Surrogate-model predictions

We ran ML-predicted r²SCAN+rVV10 on a P63/mmc Tc (10-10)/P-421m BaTe3 (100) stack (remark: this method failed a lab check: work of separation) and found that its ideal work of separation (W_sep) is 2.39 J m-2.
When an I4/mcm Hf2Si (101)/Fm-3m SrS (100) stack is calculated with ML-predicted r²SCAN+rVV10 (remark: this method failed a lab check: work of separation), the ideal work of separation (W_sep) is 1.26 J m-2.
We ran ML-predicted r²SCAN+rVV10 on a Fm-3m Pd (111)/P-3m1 SrMg2Bi2 (10-11) stack (remark: this method failed a lab check: work of separation) and found that its ideal work of separation (W_sep) is 1.9 J m-2.
When an Im-3m Cr (110)/C2/m TiO (001) stack is calculated with ML-predicted r²SCAN+rVV10, the ideal work of separation (W_sep) is 2.75 J m-2.
We ran ML-predicted r²SCAN+rVV10 on a Fm-3m NiSi2 (110)/P42/mnm ZnF2 (100) stack (remark: this method failed a lab check: work of separation) and found that its ideal work of separation (W_sep) is 0.37 J m-2.
We ran ML-predicted r²SCAN+rVV10 on Ni (001)/VSi-terminated V3Si (001) (remark: this method has passed no lab check, and failed one on pairs that react) and found that its separation work is 4.91 J m-2.
We ran ML-predicted r²SCAN+rVV10 on an I4/mcm Zr2Ni (110)/P63/mmc Ta2GaC (0001) stack and found that its ideal work of separation (W_sep) is 4.54 J m-2.
We ran ML-predicted r²SCAN+rVV10 on Pm-3m ScAl3(110) on P4/nmm BaZrN2(001) (remark: this method failed a lab check: work of separation) and found that its ideal work of separation (W_sep) is 0.83 J m-2.
When a Fm-3m Rh (110)/R-3 CaSnF6 (11-20) stack is calculated with ML-predicted r²SCAN+rVV10 (remark: this method failed a lab check: work of separation), the ideal work of separation (W_sep) is 0.7 J m-2.
We ran ML-predicted r²SCAN+rVV10 on a P4132 Ta3Al2C (100)/R-3c AlF3 (01-12) stack (remark: this method failed a lab check: work of separation) and found that its ideal work of separation (W_sep) is 1.09 J m-2.
We ran ML-predicted r²SCAN+rVV10 on R-3m PtTe(0001) on P63/mcm Zr5Al3C(10-11) and found that its ideal work of separation (W_sep) is 1.84 J m-2.
When an Im-3m V (110)/Ia-3 In2O3 (110) stack is calculated with ML-predicted r²SCAN+rVV10 (remark: this method failed a lab check: work of separation), the ideal work of separation (W_sep) is 3.89 J m-2.
We ran ML-predicted r²SCAN+rVV10 on a P6/mmm YB2 (10-10)/Fm-3m TbTe (100) stack and found that its ideal work of separation (W_sep) is 1.89 J m-2.
When a Pnma Ir2Si (001)/I41/a SrMoO4 (001) stack is calculated with ML-predicted r²SCAN+rVV10 (remark: this method failed a lab check: work of separation), the ideal work of separation (W_sep) is 0.83 J m-2.
We ran ML-predicted r²SCAN+rVV10 on a Fm-3m Cu (100)/P63/mmc NiAs (10-10) stack and found that its ideal work of separation (W_sep) is 2.32 J m-2.
We ran ML-predicted r²SCAN+rVV10 on an I4/mmm TiAl3 (001)/Pm-3m MgAu (100) stack and found that its ideal work of separation (W_sep) is 2.7 J m-2.
When a C2/m Pt3Si (10-1)/Pnma CaTiO3 (001) stack is calculated with ML-predicted r²SCAN+rVV10 (remark: this method failed a lab check: work of separation), the ideal work of separation (W_sep) is 1.59 J m-2.
When I41/amd Sn(100) on Pm-3m VTc(110) is calculated with ML-predicted r²SCAN+rVV10, the ideal work of separation (W_sep) is 3.1 J m-2.
When a Fd-3m YPt2 (110)/Pm-3m ZrIr3 (100) stack is calculated with ML-predicted r²SCAN+rVV10, the ideal work of separation (W_sep) is 3.81 J m-2.
When a P4/mcc TaTe4 (100)/Pm-3m TiRe (100) stack is calculated with ML-predicted r²SCAN+rVV10, the ideal work of separation (W_sep) is 2.7 J m-2.
We ran ML-predicted r²SCAN+rVV10 on a P4/mmm Ba2Nb5O9 (001)/Pnma Sb2Se3 (100) stack (remark: this method failed a lab check: work of separation) and found that its ideal work of separation (W_sep) is 0.79 J m-2.
When I4/mcm Fe2B(001) on I4/m Ta4N5(001) is calculated with ML-predicted r²SCAN+rVV10, the ideal work of separation (W_sep) is 2.73 J m-2.
When an I4/mcm Pt3Ge (112)/Fm-3m Ir (110) stack is calculated with ML-predicted r²SCAN+rVV10, the ideal work of separation (W_sep) is 4.37 J m-2.
We ran ML-predicted r²SCAN+rVV10 on a Cmcm NiB (010)/Pm-3m KZnF3 (100) stack (remark: this method failed a lab check: work of separation) and found that its ideal work of separation (W_sep) is 1.04 J m-2.
When a P42/mnm Ti2N (210)/F-43m CuCl (110) stack is calculated with ML-predicted r²SCAN+rVV10 (remark: this method failed a lab check: work of separation), the ideal work of separation (W_sep) is 2.31 J m-2.
We ran ML-predicted r²SCAN+rVV10 on a Pa-3 CuS2 (100)/F-43m CuI (100) stack (remark: this method failed a lab check: work of separation) and found that its ideal work of separation (W_sep) is 0.59 J m-2.
We ran ML-predicted r²SCAN+rVV10 on a R-3m MgAl2Se4 (0001)/R-3 SbI3 (0001) stack and found that its ideal work of separation (W_sep) is 0.2 J m-2.
When a Fm-3m AgCl (100)/Fm-3m SnF3 (100) stack is calculated with ML-predicted r²SCAN+rVV10, the ideal work of separation (W_sep) is 0.32 J m-2.
When a Pnma SrTa2O6 (100)/R-3c LaAlO3 (11-20) stack is calculated with ML-predicted r²SCAN+rVV10, the ideal work of separation (W_sep) is 3.21 J m-2.
When a Pnma TiSi (110)/I41md TaAs (001) stack is calculated with ML-predicted r²SCAN+rVV10, the ideal work of separation (W_sep) is 3.85 J m-2.
We ran ML-predicted r²SCAN+rVV10 on a Fm-3m Rh (110)/Pnma HfSi (001) stack and found that its ideal work of separation (W_sep) is 4.79 J m-2.
We ran ML-predicted r²SCAN+rVV10 on a P63/mmc Co (0001)/Fm-3m ScB12 (111) stack and found that its ideal work of separation (W_sep) is 5.71 J m-2.